Output of a DFT surrogate (not first-principles results)

[ML-r2SCAN] InAu2Pd9 (space group P4/mmm, No. 123): absorption cross section per unit volume of a small sphere in water from 400 to 700 nm = 19.3 μm²/μm³
[ML-r2SCAN] MgBaSi2O6 (space group P21/c, No. 14): dE_g/dP = 60 meV/GPa
[ML-r2SCAN] In4PdZn (space group I4/mcm, No. 140): predicted band gap including spin-orbit coupling = 0.00 eV
[ML-r2SCAN+rVV10] GaSeS glass (atomic ratio Ga:Se:S = 27:17:56) (remark: a learned potential made the glass): mean bond length ⟨d⟩ = 2.283 Å
[ML-r2SCAN] Pd6Cu3Zn2Y (space group P1, No. 1): hyperbolic spectral bandwidth Δ(ħω) = 0.000 eV
[ML-r2SCAN+rVV10] Cu3Au(111) on Ti-ended Ti2AlN(0001) (211 MAX structure) (remark: this method failed a lab check): interfacial work of adhesion (bounded above by 2γ of the metal) = 3.24 J/m^2
[ML-r2SCAN+U and HSE06] SrGa3Cr9O19 (space group P63/mmc): ionic dielectric constant ε_ion = 8.4
[ML-r2SCAN+rVV10] GeAs4Te4 (space group P-3m1): hydrostatic bulk modulus = 35 GPa